Estimates, from a fitted model

Columns: ML-estimated Debye temperature Θ_D [K]; ML-estimated enthalpy of formation ΔH_f [eV/atom]; ML-estimated volume per atom [Å³/atom]; ML-estimated thermal conductivity [W/(m K)]
LaFePO0.97F0.03, 360, -2.13, 16.8, 3.76
TaSe1.51Te0.49, 180, -0.79, 23, 5.3
Nb₀.₀₄Ta₀.₉₆Cu (Pm3̄m), 290, 0.02, 15.1, 32.3
Pb₂LaTe₂, 150, -0.90, 34, 7.9
Rh₃TmB₂, 480, -0.74, 12.8, 23.0
Ba₂GeO₄, 310, -2.83, 17.0, 2.17
NiB₂, 740, -0.15, 7.7, 49.6
Ba₀.₈₅Ir₄Ge₀.₆As₁₁.₄, 310, -0.52, 19.0, 3.38
SiCuP, 430, -0.21, 17.1, 8.1
ZnLi₆Se₄, 330, -1.33, 18.7, 3.15
Sr₀.₉₇Sn₀.₀₃Se, 260, -2.27, 30, 4.76
ZnAg₂Ti₅, 330, -0.12, 16.9, 11.5
BiPrSSeO, 220, -1.80, 23, 1.21
YSbTe, 250, -1.27, 28, 11.7
Rh₀.₉Hf₀.₁, 410, -0.31, 14.3, 60
Sc₀.₁Lu₀.₉Ni₀.₆₈Nb₃.₁₃, 260, -0.08, 18.8, 12.6
TaB₂Rh₃, 420, -0.53, 11.7, 15.4
B₂GeW₅, 400, -0.20, 12.7, 19.7
Nb0.64Ti0.36, 240, -0.03, 17.8, 14.7
MgMn₆Au₆, 250, -0.21, 16.3, 27.6
Rh₄YP₄, 410, -0.98, 14.9, 13.9
Ag₂Re₂Se₅, 160, -0.28, 22, 0.76
IrBMo, 450, -0.40, 11.7, 18.2
Cu₅Rh₁.₉₆Ru₀.₀₄ (C2/m), 340, 0.01, 12.4, 51